Crystal; Functional; Remark; Interfacial work of separation [J m⁻²]
Pm-3m LaPb3(110) on F-43m InSb(100); ML-r2SCAN+rVV10; this method failed a lab check; 1.19
MoSi2(110) on hexagonal MoTe2(0001); ML-r2SCAN+rVV10; this method failed a lab check; 0.84
TiO(20-1) on Tl(0001); ML-r2SCAN+rVV10; this method failed a lab check; 1.33
CdAs2(100) on CuGaSe2(110), coincidence cell 2; ML-r2SCAN+rVV10; this method failed a lab check; 0.58
Ni2Ge(001) on Bi3Se4(0001); ML-r2SCAN+rVV10; this method failed a lab check; 1.62
YB6(110) on TiC(100); ML-r2SCAN+rVV10; this method failed a lab check; 2.54
C2/m CoGe(100) on Pna21 CdSiN2(120); ML-r2SCAN+rVV10; this method failed a lab check; 2.24
P-4m2 InGaAs2(001) [zincblende (100)] on I4/mmm Ca4As2O(001); ML-r2SCAN+rVV10; this method failed a lab check; 1.05